At the ML-DFT-r2SCAN level, InAs11O17 (#194) shows a ⟨ħω_LO⟩ of 47.5 meV. At the ML-DFT-r2SCAN level, Cd2SrMoO6 (#14) shows a ⟨ħω_LO⟩ of 55.1 meV. According to ML-DFT-r2SCAN, Ca3W2O9 (#167) has a ⟨ħω_LO⟩ of 60.7 meV. At the ML-DFT-r2SCAN level, Sb4Pb3O12 (#220) shows a ⟨ħω_LO⟩ of 46.9 meV. According to ML-r2SCAN+rVV10 and r2SCAN, CsKS (P2221) has a ⟨ħω_LO⟩ of 23.9 meV. At the ML-DFT-r2SCAN level, Sr2Ru(OH)8 (#14) shows a ⟨ħω_LO⟩ of 45.2 meV. At the ML-r2SCAN+rVV10 and r2SCAN level, Ca2MgAs2 (#36) shows a ⟨ħω_LO⟩ of 29.9 meV. According to ML-r2SCAN+U, LiInMo3O8 (#156) has a ⟨ħω_LO⟩ of 68.2 meV. According to ML-r2SCAN+rVV10 and r2SCAN, Ba2SnO4 (P21/c) has a ⟨ħω_LO⟩ of 42.8 meV. According to ML-DFT-r2SCAN, BeMoO3(SO3) (P21/c) has a ⟨ħω_LO⟩ of 79.2 meV. At the ML-DFT-r2SCAN level, Ag2PS3 (P212121) shows a ⟨ħω_LO⟩ of 22.4 meV. According to ML-DFT-r2SCAN, InAl(BO3)2 (R-3) has a ⟨ħω_LO⟩ of 80.3 meV.